Estimates for ideal, clean interfaces

Within ML-predicted r2SCAN+rVV10, I4/m Nb5Te4(110) on Fm-3m MgO(100) (remark: this method failed a lab check: work of separation) is found to have a work of interfacial separation of 0.31 J/m^2.
an Al(001)/YTaO4(−111) (M′-fergusonite type) stack was studied in ML-predicted r2SCAN+rVV10 (remark: this method failed a lab check: a work of adhesion's change between two substrates), where its work of separation (WoS) equals 0.82 J/m^2.
Within ML-predicted r2SCAN+rVV10, cubic NaF(100) with an orthorhombic WP2(010) overlayer (remark: this method failed a lab check: work of separation) is found to have a work of interfacial separation of 0.25 J/m^2.
a Be(0001)/HfSi(111) (FeB type) stack was studied in ML-predicted r2SCAN+rVV10 (remark: this method has passed no lab check, and failed one on pairs that react), where its work of separation (WoS) equals 2.72 J/m^2.
Within ML-predicted r2SCAN+rVV10, an Al(001)/Ti-terminated Ti2SC(0001) (211 MAX type) stack (remark: this method has passed no lab check, and failed one on pairs that react) is found to have a work of separation (WoS) of 3.91 J/m^2.
P63/mmc Re(0001) on Imma BaPbO3(121) was studied in ML-predicted r2SCAN+rVV10 (remark: this method failed a lab check: work of separation), where its work of interfacial separation equals 3.46 J/m^2.
orthorhombic LaAsTe(101) with a cubic LaPd3(100) overlayer was studied in ML-predicted r2SCAN+rVV10 (remark: this method failed a lab check: work of separation), where its work of interfacial separation equals 1.85 J/m^2.
Within ML-predicted r2SCAN+rVV10, a Ru(0001)/Sr-terminated SrMoO3(001) (cubic perovskite type) stack (remark: this method has passed no lab check, and failed one on pairs that react) is found to have a work of separation (WoS) of 1.41 J/m^2.